These calculated values have been blurred a little, so none is exact.

Entry for N on O's site in ZrSiO4 (I41/amd): approximate hybrid DFT (HSE06) (−1/0) CTL below the CBM = about 4.17 eV.
Checked the approximate DFT (r2SCAN) (+5/+6) CTL above the VBM for a Fe dopant on a Ga site next to a S dopant on an O site (FeGa–SO) in β-Ga$_{2}$O$_{3}$ (remark: Fe_Ga–S_O(+6) may not be converged; Fe_Ga–S_O(+5) may not be converged; the host may rearrange around Fe_Ga–S_O(+5); the host may rearrange around Fe_Ga–S_O(+6)) and got -0.08 eV.
Within the approximate r2SCAN+rVV10 approximation, the work of separation W$_{sep}$ for Pm-3m TmAu(100) on F-43m BP(110) (remark: this method failed a lab check: work of separation) takes the value 3.46 J/m^2.
With the approximate r2SCAN+rVV10 with HSE06 band edges functional, the hole barrier height for 1L HfSe$_{2}$ in contact with Pd(111) (remark: this method failed a lab check: a barrier's change between two contacts, against spectra) works out to about 0.88 eV.
Within approximate r2SCAN with HSE06 band edges, the electron barrier height for IrSi on Si(001), with Ca segregation (remark: this method failed its lab check) comes to 0.4 eV.
The approximate r2SCAN+rVV10 with HSE06 band edges conduction band discontinuity ΔE$_{c}$ (positive if higher in SrN$_{2}$O$_{6}$) for the cubic SrN$_{2}$O$_{6}$(100)/trigonal Sm$_{2}$O$_{2}$S(01$\bar{1}$1) interface (remark: 4f levels left out) is -1.42 eV.
For a La dopant on a Ca site next to an Y dopant on a Ca site (LaCa–YCa) in fluorite CaF$_{2}$ (remark: the host may rearrange around La_Ca–Y_Ca(-1); the host may rearrange around La_Ca–Y_Ca(-2); at or just beyond a band edge in HSE06), the approximate PBE0 (−2/−1) CTL above the VBM is 9.81 eV.
Here the interfacial segregation energy (Si bulk reference) for bismuth occupying Ge or Si lattice sites at the interface of germanium on (111)-oriented silicon (impurity sheet density 1.95×10¹⁴ cm⁻²) is given by approximate hybrid DFT (HSE06) as -0.01 eV.
The value we adopt for the approximate DFT (r2SCAN) migration barrier in all three dimensions of migration of the Zr interstitial in gallium antimonide (GaSb) (F$\bar{4}$3m, cubic, zinc-blende, +2 charge state, unpaired electrons: 2) (remark: If the spin changes on the way, to 0 unpaired electrons, the barrier in r2SCAN could be as low as 1.59 eV) is 1.83 eV.
For N on the O site next to an O vacancy (NO–VO) in sinoite (Si$_{2}$N$_{2}$O), approximate DFT (r2SCAN) gives the (+1/+2) CTL above the VBM as 0.3 eV.
In this work, the unrelaxed separation energy per unit area for 1L SnS$_{2}$ in contact with TaC(100) (remark: the sheet didn't stay whole) at the approximate r2SCAN+rVV10 level is about 1.46 J/m^2.
Entry for migration of the Cu interstitial in SiC (P6$_{3}$mc, hexagonal, 4H, +1 charge state): approximate DFT (r2SCAN) migration barrier in all three dimensions = about 1.3 eV.
The approximate DFT (r2SCAN) prediction for the complex binding energy (isolated defects minus complex) for Na$_{\mathrm{Ca}}$′ + Na$_{\mathrm{Ca}}$′ → (Na$_{\mathrm{Ca}}$–Na$_{\mathrm{Ca}}$)′′ of a Na dopant on a Ca site next to a Na dopant on a Ca site (NaCa–NaCa) in fluorite CaF$_{2}$ is -0.2 eV.
What does approximate hybrid DFT (HSE06) give for the (−3/−1) CTL below the CBM of an interstitial H atom next to an O self-interstitial (H$_{\mathrm{i}}$–O$_{\mathrm{i}}$) in A-type La$_{2}$O$_{3}$ (remark: the host may rearrange around H_i–O_i(-3); H_i–O_i(-3) may not be converged)? 1.38 eV.
We report the approximate r2SCAN with HSE06 band edges hole barrier height for V$_{3}$Si on Si(111) (remark: this method failed its lab check) as about 0.31 eV.
